Estimates from a network trained on simulations for real and hypothetical materials (not first-principles results)

crystal & space group & theory & F$_{vib}$(50 K) [meV atom⁻¹] \\
\hline
triclinic SnRhV(P$_{2}$O$_{7}$)$_{2}$ & P1 & ML-r²SCAN+U & 94 \\
rhombohedral Y$_{3}$Ag$_{4}$GaS$_{8}$ & R$\bar{3}$m & ML-r²SCAN+rVV10 & 27 \\
Ba2SiSe4 & P21/m & ML-r²SCAN+rVV10 & 26 \\
tetragonal ordered InSb$_{0.5}$P$_{0.5}$ & P$\bar{4}$m2 & ML-r²SCAN+rVV10 & 28 \\
monoclinic Ge1 K1 S4 Y1 & P2₁, no. 4 & ML-r²SCAN+rVV10 & 37 \\
SrCaHf2O6 & Pmc21 & ML-r2SCAN meta-GGA & 57 \\
orthorhombic Sr$_{2}$La$_{2}$YSc & Imma & ML-r2SCAN meta-GGA & 15 \\
hexagonal LaGe & P6/mmm & ML-r2SCAN meta-GGA & 21 \\
orthorhombic Sr$_{6}$Co(CN$_{2}$)$_{2}$N$_{3}$ & P2$_{1}$2$_{1}$2 & ML-r2SCAN meta-GGA & 69 \\
triclinic ScAlTi$_{2}$O$_{6}$ & P1 & ML-r²SCAN+U & 74 \\
orthorhombic ScAl$_{2}$ & Cmcm & ML-r2SCAN meta-GGA & 43 \\
RbCrTiS4 & I212121 & ML-r2SCAN meta-GGA & 39 \\
P6S & P-31c & ML-r2SCAN meta-GGA & 53 \\
Sr2SbGeSe6 & P21/c & ML-r2SCAN meta-GGA & 21 \\
rhombohedral Mg$_{2}$NiMoO$_{6}$ & R3 & ML-r²SCAN+U & 72 \\
cubic Si$_{21}$Ni$_{2}$AgMo$_{7}$Pt$_{3}$ & Fm$\bar{3}$m & ML-r2SCAN meta-GGA & 49 \\